Learned estimates of DFT results

1. Os(0001)/lithium niobate-type LiNbO₃(11−20) stack: ML-r2SCAN+rVV10 (remark: this method failed a lab check) contact angle 123 degrees
2. W(110)/matlockite-type LaOCl(001) stack: ML-r2SCAN+rVV10 (remark: this method failed a lab check) contact angle 147 degrees
3. Ni(001)/anti-anatase-type Mo₂N(101) stack: ML-r2SCAN+rVV10 (remark: this method failed a lab check) contact angle 70 degrees
4. Ga(010) on C(111) (diamond structure): ML-r2SCAN+rVV10 (remark: this method failed a lab check) contact angle 111 degrees
5. Cu(111)/rhenium diboride-type ReB₂(11−20) stack: ML-r2SCAN+rVV10 (remark: this method failed a lab check) contact angle 0 degrees
6. CuZn(110)/Ti-terminated 211 MAX-type Ti₂SnC(0001) stack: ML-r2SCAN+rVV10 (remark: this method failed a lab check) contact angle 0 degrees
7. Ru(0001)/FeB-type ZrSi(210) stack: ML-r2SCAN+rVV10 (remark: this method failed a lab check) contact angle 72 degrees
8. Y(0001)/rock salt-type NaCl(001) stack: ML-r2SCAN+rVV10 (remark: this method failed a lab check) contact angle 128 degrees
9. Cu3Au(111) on TiSi(210) (FeB structure): ML-r2SCAN+rVV10 (remark: this method failed a lab check) contact angle 47 degrees
10. Ni(111)/rock salt-type BaO(001) stack: ML-r2SCAN+rVV10 (remark: this method failed a lab check) contact angle 126 degrees
11. Co(0001)/anti-rutile-type Ti₂N(110) stack: ML-r2SCAN+rVV10 (remark: this method failed a lab check) contact angle 65 degrees
12. CoAl(110)/anti-rutile-type Ti₂N(101) stack: ML-r2SCAN+rVV10 (remark: this method failed a lab check) contact angle 82 degrees
13. Fe(110)/M′-fergusonite-type YTaO₄(−111) stack: ML-r2SCAN+rVV10 (remark: this method failed a lab check) contact angle 120 degrees
14. Cr(110)/MgB-terminated aluminium diboride-type MgB₂(10−14) stack: ML-r2SCAN+rVV10 (remark: this method failed a lab check) contact angle 92 degrees
15. Cu(111)/Mo-terminated CuAl2-type Mo₂B(001) stack: ML-r2SCAN+rVV10 (remark: this method failed a lab check) contact angle 0 degrees
16. Fe(110)/HfO₂(001) (tetragonal zirconia type) stack: ML-r2SCAN+rVV10 (remark: this method failed a lab check) contact angle 112 degrees